Estimates for ideal, clean interfaces

Within ML-r²SCAN+rVV10, cubic BaSnO3 (100) covered by rhombohedral RbTbS2 (0001) is found to have a work of separation W_sep of 0.48 J/m^2.

trigonal Mg3Nb6O11 (0001) covered by trigonal CaMg2N2 (0001) was studied in ML-r²SCAN+rVV10, where its work of separation W_sep equals 1.41 J/m^2.

R-3m PtCoO2(01-12) on R-3m CuCrO2(01-12) was studied in ML-r²SCAN+rVV10 (remark: this method failed a lab check: work of separation), where its work of separation W_sep equals 2.81 J/m^2.

Within ML-r²SCAN+rVV10, cubic MgPd (111) covered by orthorhombic Ni2Ge (101) is found to have a work of separation W_sep of 2.78 J/m^2.

orthorhombic Cr3C2 (001) covered by tetragonal YSi2 (001) was studied in ML-r²SCAN+rVV10, where its work of separation W_sep equals 4.04 J/m^2.

Within ML-r²SCAN+rVV10, rhombohedral MgB9N (0001) covered by orthorhombic CaAg (010) (remark: this method failed a lab check: work of separation) is found to have a work of separation W_sep of 1.56 J/m^2.

Within ML-r²SCAN+rVV10, Sr (111) on top of OsO2 (101) (remark: this method has passed no lab check, and failed one on pairs that react) is found to have a work of separation W_sep of 2.64 J/m^2.

Ce (111) on top of InTaO4 (010) was studied in ML-r²SCAN+rVV10 (remark: this method failed a lab check: a work of adhesion's change between two substrates), where its work of separation W_sep equals 2.56 J/m^2.

cubic SrHg (110) covered by rhombohedral Ni3S2 (10-11) was studied in ML-r²SCAN+rVV10, where its work of separation W_sep equals 1.63 J/m^2.

Within ML-r²SCAN+rVV10, tetragonal K2PtCl4 (001) covered by hexagonal YGa2 (0001) (remark: this method failed a lab check: work of separation) is found to have a work of separation W_sep of 2.33 J/m^2.

trigonal SiO2 (10-10) covered by monoclinic Pt3Si (11-1) was studied in ML-r²SCAN+rVV10 (remark: this method failed a lab check: work of separation), where its work of separation W_sep equals 2.31 J/m^2.

Within ML-r²SCAN+rVV10, trigonal CaCd2Sb2 (01-11) covered by tetragonal CuAl2 (110) (remark: this method failed a lab check: work of separation) is found to have a work of separation W_sep of 1.06 J/m^2.

Within ML-r²SCAN+rVV10, Fm-3m Au(100) on I-4 InPS4(100) (remark: this method failed a lab check: work of separation) is found to have a work of separation W_sep of 0.85 J/m^2.

hexagonal ZnO (10-10) covered by hexagonal LiPd (10-11) was studied in ML-r²SCAN+rVV10 (remark: this method failed a lab check: work of separation), where its work of separation W_sep equals 1.79 J/m^2.

Within ML-r²SCAN+rVV10, hexagonal MgB2 (10-10) covered by cubic Cu (100) is found to have a work of separation W_sep of 3.32 J/m^2.

cubic KBr (110) covered by rhombohedral CaGa2As2 (10-14) was studied in ML-r²SCAN+rVV10, where its work of separation W_sep equals 0.34 J/m^2.